Learned estimates of DFT results for known or invented materials (not calculations)

We ran ML-HSE06 on trigonal MgCd<sub>2</sub>Cl<sub>6</sub> [P-31m] and found that its estimated E<sub>g</sub> (with SOC) is 5.29 eV.
When Sr3Be7Ge4 [C2/m] is calculated with ML-r²SCAN, the spectral extent of optical hyperbolicity is 0.000 eV.
We ran ML-r²SCAN on tetragonal GaCo<sub>2</sub>CrN [P4/mmm] and found that its reflectance at 550 nm is 49.0 %.
When triclinic P<sub>30</sub>H<sub>36</sub>Se<sub>4</sub> [P-1] is calculated with ML-r2SCAN+rVV10, the VB1–VB2 splitting is 0.142 eV.
We ran ML-r2SCAN+SOC on tetragonal TcKO<sub>4</sub> [I4<sub>1</sub>/a] and found that its r2SCAN gap with SOC is 3.63 eV.
When GaPO4 [Imma] is calculated with ML-r2SCAN+U shifted to the HSE06 gap, the long-wavelength refractive-index anisotropy is 0.0230.
We ran ML-r2SCAN with HSE06 band edges on interstitial O in La2SiO5 [P21/c] (in the growth that favours it most) (remark: further charges may be stable) and found that its defect formation energy ΔH<sub>D</sub>,q (q = +2, E<sub>F</sub> = E<sub>V</sub>) is 0.26 eV.
We ran ML-r²SCAN on triclinic Zn<sub>2</sub>MnMgS<sub>4</sub> [P-1] and found that its estimated derivative of the smallest direct gap with respect to ln V is -2.93 eV.
When tetragonal BaCaSrN<sub>2</sub> [I4mm] is calculated with ML-r²SCAN, the infrared intensity I<sub>IR</sub> of the strongest IR-active phonon is 2352 km/mol.
We ran ML-r2SCAN+rVV10 on rhombohedral Ag<sub>2</sub>Re<sub>2</sub>Tl<sub>3</sub>Na<sub>2</sub>Cl<sub>17</sub> [R-3m] and found that its estimated minimum direct band gap is 0.55 eV.
When Cmcm SrSn(010) on Pnma Sb2Se3(100) is calculated with ML-r2SCAN+rVV10 with HSE06 band edges (remark: this method failed a lab check), the φ<sub>Bp</sub> is 1.23 eV.
When monoclinic HgBa<sub>2</sub>O<sub>3</sub> [C2/c] is calculated with ML-r²SCAN, the largest gap in the phonon spectrum is 144 cm^-1.